Surrogate-model predictions for materials that may not exist (not calculations).

Ca-Mg-Zn compound CaMg2Zn10 (space group Fmmm, no. 69), (001) surface / ML-DFT (r2SCAN) / E_surf: 0.98 J/m²
barium gold cadmium antimonide Ba2Au6CdSb (space group C2/m, no. 12) / ML-DFT (r2SCAN) / intraband plasma frequency: 3.33 eV
HfTa4P11PdO5 (space group P2_1, no. 4) / ML-DFT (r2SCAN) / bulk modulus B: 107 GPa
Ge0.9In0.1O1.95 deposited on GaAs / ML-r2SCAN with hybrid band edges (remark: a learned potential made the glass; this method failed a lab check) / CBM of Ge0.9In0.1O1.95 relative to GaAs: 0.48 eV
holmium yttrium oxide HoY7O12 (space group Pm-3n, no. 223) / ML-PBE0 / ion-clamped dielectric constant: 3.45
Ge16H17ClO3 (space group P-1) / ML-r2SCAN+rVV10 / conduction-band effective mass: 1.04 m₀
amorphous Hf-Al-Zn-Si-O-N (cation ratio Hf:Al:Zn:Si = 36:25:20:19, N/(N+O) = 0.17) / ML-r2SCAN+rVV10 (remark: a learned potential made the glass) / formation energy E_f: -2.77 eV/atom
Sr2Ag (space group I4/mmm), (107) surface / ML-DFT (r2SCAN) / electron work function: 2.62 eV
amorphous TaLaTiYOx (Ta:La:Ti:Y = 38:36:13:13) / ML-r2SCAN+rVV10 (remark: a learned potential made the glass) / formation energy E_f: -3.50 eV/atom
CaLaYbPbO4F8 (space group P-1, no. 2) / ML-DFT (r2SCAN) / formation enthalpy: -3.08 eV/atom
Lu2WTa2CuO12 (space group C2/c) / ML-HSEsol / ion-clamped dielectric constant: 4.35
amorphous TiKSrHfOx (Ti:K:Sr:Hf = 37:25:24:14) / ML-r2SCAN with HSE06's shift (remark: a learned potential made the glass; this method failed a lab check) / estimated E_Tauc: 4.68 eV
film of Sb(0001) on Al-terminated Ti2AlN(0001) / ML-r2SCAN+rVV10 (remark: this method failed a lab check) / work of separation W_sep: 0.83 J/m²
SrBi2O4(100) [C2/m]/GeAsSe(001) [Pnna] stack / ML-r2SCAN+rVV10 (remark: this method failed a lab check) / work of separation W_sep: 0.24 J/m²
BaAu2SiSe4 (space group I222, no. 23), Cu interstitial (Cu(i)) / an ML model of the study of a defect (r2SCAN+rVV10, against HSE06's band edges) (remark: further charges may be stable) / defect formation energy for a midgap Fermi level, minimized over the allowed atomic chemical potentials: 1.27 eV
Sm7Hf4MgS19 (space group Pmn21) / ML-hybrid DFT (HSE06) (remark: 4f levels left out) / estimated band-gap energy: 0.04 eV
SrLa3Ti2Al4Rh14 (100) (space group I4mm, no. 107) / an ML model of the study of adsorption in HSE06 (starting from r2SCAN's structures) / Ead of O using HSE06: -1.37 eV
Be2BPN4 (space group I-4, no. 82), beryllium–phosphorus anti-site defect pair, charge: 0 / ML-DFT (r2SCAN) / energy cost of swapping two nearby atoms: 2.54 eV
Mn-Co-Os compound Mn6CoOs (space group Cmmm, no. 65), (010) surface / ML-DFT (r2SCAN) / E_surf: 2.14 J/m²
K4AlZn3SbTe5 (space group Cc, no. 9) / ML-DFT (r2SCAN) / ion-clamped dielectric constant: 6.05
junction between HgxMg1−xTe (x = 0.3125) and CdxMg1−xTe (x = 0.375) on a (001) CdTe substrate / ML-HSE06 + spin-orbit coupling (remark: this method failed a lab check) / CBM of Cd0.375Mg0.625Te relative to Hg0.3125Mg0.6875Te: 0.48 eV
Cmcm HfGe2(010) on P63/mmc YSF(10-10) / ML-r2SCAN+rVV10 (remark: this method failed a lab check) / work of separation W_sep: 1.02 J/m²
magnesium protactinium carbide Mg2PaC4 (space group Pbam, no. 55), (110) surface / ML-DFT (r2SCAN) / E_surf: 1.23 J/m²
InBO3 (space group R-3c, no. 167), Cr-for-In substitution (Cr(In)), in the growth regime where the defect forms most readily / ML-r2SCAN with HSE06 band edges (remark: further charges may be stable) / formation energy ΔEf with the Fermi level at the center of the bandgap: 0.23 eV
YCo3 on GaN(000-1) / ML-DFT (r2SCAN) / interfacial energy σ: 0.81 J/m²
CsK2TlRe4Te10 (space group R3, no. 146), temperature: 300 / ML-r2SCAN+rVV10 / average LTC at 300 K excluding isotope scattering, from r2SCAN Boltzmann transport calculations: 0.240 W/m·K
La (space group P63/mmc), dilute Mn solute / ML-DFT (r2SCAN) / impurity solution energy relative to its pure element: 0.63 eV
ordered Hg0.5Cd0.5S (01-13) (space group P-3m1, no. 164) / ML-r2SCAN+rVV10 / VBM depth below vacuum: 5.71 eV
In (space group I4/mmm, no. 139), dilute-limit Mn incorporation / ML-DFT (r2SCAN) / impurity solution energy relative to its pure element: 0.41 eV
fcc Cu, dilute-limit Zn incorporation / ML-DFT (r2SCAN) / impurity solution energy relative to its pure element: -0.26 eV
AuCu on ZnSe(001) / ML-DFT (r2SCAN) / interfacial energy σ: 0.90 J/m²
CdZrSiO5 (space group P21/c) / ML-DFT (r2SCAN) / ε_elec from r2SCAN: 3.71